Within ML-r²SCAN, the neutral Se vacancy in HgBaSiSe4 (Ama2, no. 40) (selenium chemical potential at its upper limit) is found to have a defect formation energy of 1.70 eV.
Mo2AlCsO8 (P-3m1, no. 164) was studied in ML-r²SCAN, where its mean electron mass equals 6.0 m_e.
A (110)-oriented surface of NiTe2O5 (C2/c, no. 15) (from the bulk band edges) was studied in ML-r²SCAN+rVV10, where its ionization energy equals 5.77 eV.
GdCu7Te16 (P-1, no. 2) was studied in ML-r²SCAN+U+rVV10, where its predicted band gap equals 0.03 eV.
Within ML-HSE, BaMn3B4O12 (C2, no. 5) is found to have an electronic permittivity of 4.83.
amorphous Ta38Zn28Ca23Al11 oxide was studied in ML-r²SCAN (remark: a learned potential made the glass), where its static dielectric constant equals 15.4.
Within an ML model of the bands' velocities (r²SCAN, with PBEsol's spin-orbit correction), Ta6C3N (R3) is found to have a plasma energy in r2SCAN of 3.14 eV.
Within ML-r²SCAN, CdTa4C2Ge (P-6m2, no. 187) is found to have a bulk modulus of 197 GPa.